Estimates, from a fitted model

# ML-estimated high-frequency dielectric constant; ML-estimated thermal expansion coefficient α [10⁻⁶/K]; ML-estimated energy of formation [eV per atom]; ML-estimated bulk modulus [gigapascals]; ML-estimated band gap [electron-volts]
TlAlS2: 6.0 12.0 -1.02 33.2 2.7
tetragonal PbZr0.57Ti0.43O3 (P4mm, no. 99): 5.7 6.4 -2.61 94 3.6
magnesium germanium diphosphide: 8 4.3 -0.41 71 2.1
TlBr0.94I0.06: 5.6 34.6 -0.88 21.1 2.7
Cs2TiI9Br3: 5.0 38.1 -0.87 9.7 1.1
orthorhombic HoTiO3 (Pnma, no. 62): 4.3 10.4 -3.59 168 1.3
MgCr2Se4: 7.4 7.7 -0.93 74 1.4